Surrogate-model predictions

ML-estimated r2SCAN+rVV10 predicts that CaHCl(001) (P4/nmm) with a TmTl(111) (Pm-3m) overlayer (remark: this method failed a lab check: work of separation) has a work of separation of 0.52 J m-2.

ML-estimated r2SCAN+rVV10 gives CaSnO3(01-12) (R-3) with a Nb2GaC(0001) (P6_3/mmc) overlayer (remark: this method failed a lab check: work of separation) a work of separation of 2.85 J m-2.

ML-estimated r2SCAN+rVV10 predicts that BaHBr(001) (P4/nmm) with a NbN(100) (Fm-3m) overlayer (remark: this method failed a lab check: work of separation) has a work of separation of 0.57 J m-2.

ML-estimated r2SCAN+rVV10 gives La2O2S(01-11) (P-3m1) with a Mg(10-11) (P6_3/mmc) overlayer (remark: this method failed a lab check: work of separation) a work of separation of 0.73 J m-2.

ML-estimated r2SCAN+rVV10 gives CuAlTe2(001) (I-42d) with a BaO(100) (Fm-3m) overlayer a work of separation of 0.42 J m-2.

ML-estimated r2SCAN+rVV10 gives Im-3m Na(110) on F-43m BeSe(110) (remark: this method failed a lab check: work of separation) a work of separation of 0.5 J m-2.

ML-estimated r2SCAN+rVV10 gives P4/nmm CuMnAs(100) on P63mc ZnS(10-10) [4H polytype] (remark: this method failed a lab check: work of separation) a work of separation of 1.16 J m-2.

ML-estimated r2SCAN+rVV10 predicts that Sb(0001) on ReB2(11−20) (rhenium diboride structure) (remark: this method has passed no lab check, and failed one on pairs that react) has a work of separation of 1.91 J m-2.

ML-estimated r2SCAN+rVV10 predicts that P-3m1 HfSe2(0001) on P-3m1 MgI2(0001) has a work of separation of 0.21 J m-2.

ML-estimated r2SCAN+rVV10 predicts that PtIn2(110) (Fm-3m) with a Zr(10-11) (P6_3/mmc) overlayer has a work of separation of 3 J m-2.

ML-estimated r2SCAN+rVV10 predicts that Li(110) bonded to Zr-terminated CaZrO3(010) (orthorhombic perovskite structure) (remark: this method failed a lab check: a work of adhesion's change between two substrates) has a work of separation of 1.19 J m-2.

ML-estimated r2SCAN+rVV10 gives Al5C3N(0001) (P6_3/mmc) with a Mg2GeO4(111) (Fd-3m) overlayer a work of separation of 1.81 J m-2.

ML-estimated r2SCAN+rVV10 gives Be(0001) bonded to TiSi2(010) (C54 structure) (remark: this method has passed no lab check, and failed one on pairs that react) a work of separation of 2.55 J m-2.

ML-estimated r2SCAN+rVV10 predicts that Co2MnGe(110) (Fm-3m) with a Li(110) (Im-3m) overlayer has a work of separation of 2.16 J m-2.

ML-estimated r2SCAN+rVV10 predicts that Hf(0001) (P6_3/mmc) with a Pt2Si3(0001) (P6_3/mmc) overlayer has a work of separation of 3.98 J m-2.

ML-estimated r2SCAN+rVV10 gives W(110) on WO3(001) (monoclinic tungsten trioxide structure) (remark: this method failed a lab check: a work of adhesion's change between two substrates) a work of separation of 1.65 J m-2.

ML-estimated r2SCAN+rVV10 gives LiCl(100) (Fm-3m) with a BaF2(110) (Fm-3m) overlayer a work of separation of 0.52 J m-2.

ML-estimated r2SCAN+rVV10 gives Tl(0001) bonded to SrO(001) (rock salt structure) (remark: this method failed a lab check: a work of adhesion's change between two substrates) a work of separation of 0.56 J m-2.

ML-estimated r2SCAN+rVV10 predicts that P-3m1 La2O3(0001) on Immm CsS(010) has a work of separation of 0.45 J m-2.

ML-estimated r2SCAN+rVV10 gives Re(0001) on Ta3N5(110) (pseudobrookite structure) (remark: this method failed its lab check) a work of separation of 2.75 J m-2.

ML-estimated r2SCAN+rVV10 gives Ir2Si(001) (Pnma) with a CuS(0001) (P6_3/mmc) overlayer a work of separation of 2.16 J m-2.

ML-estimated r2SCAN+rVV10 gives MgAu(111) (Pm-3m) with a W(100) (Im-3m) overlayer a work of separation of 3.31 J m-2.

ML-estimated r2SCAN+rVV10 gives ZnSiAs2(110) (I-42d) with an AlP(110) (F-43m) overlayer a work of separation of 2.02 J m-2.

ML-estimated r2SCAN+rVV10 predicts that Fm-3m LaH2(111) on Pnma NiGe(011) has a work of separation of 2.03 J m-2.